Estimates for ideal, clean interfaces

According to ML-r²SCAN+rVV10, the Co2B (101)/MgAu (111) interface has a work of interfacial separation of 2.65 J m⁻².

According to ML-r²SCAN+rVV10, the VFeSb (110)/NaTmS2 (10-14) interface has a work of interfacial separation of 1.14 J m⁻².

According to ML-r²SCAN+rVV10, Fm-3m Ni(110) on Pm-3m TaIr3(110) has a work of interfacial separation of 4.23 J m⁻².

According to ML-r²SCAN+rVV10, the NdZn (100)/Bi2Te2S (0001) interface (remark: this method failed a lab check: work of separation) has a work of interfacial separation of 1.84 J m⁻².

According to ML-r²SCAN+rVV10, the TaSb2 (10-1)/Te2SO7 (110) interface (remark: this method failed a lab check: work of separation) has a work of interfacial separation of 0.44 J m⁻².

At the ML-r²SCAN+rVV10 level, the CsCuO (100)/Sr3SiO (010) interface shows a work of interfacial separation of 0.79 J m⁻².

According to ML-r²SCAN+rVV10, the Li2PdO2 (001)/Bi2S3 (100) interface has a work of interfacial separation of 0.42 J m⁻².

According to ML-r²SCAN+rVV10, the YPd3 (100)/InGaP2 (100) [zincblende (110)] interface (remark: this method failed a lab check: work of separation) has a work of interfacial separation of 2.56 J m⁻².

According to ML-r²SCAN+rVV10, the CuS (0001)/LaTe (100) interface has a work of interfacial separation of 2.19 J m⁻².

At the ML-r²SCAN+rVV10 level, the NbRh3 (110)/TaN (10-10) (P-62m) interface shows a work of interfacial separation of 4.88 J m⁻².

At the ML-r²SCAN+rVV10 level, P42/mnm IrO2(100) on P-6m2 ZrTe(11-20) shows a work of interfacial separation of 3.56 J m⁻².

At the ML-r²SCAN+rVV10 level, the tetragonal MoO2 (100)/AgScO2 (0001) interface (remark: this method failed a lab check: work of separation) shows a work of interfacial separation of 0.99 J m⁻².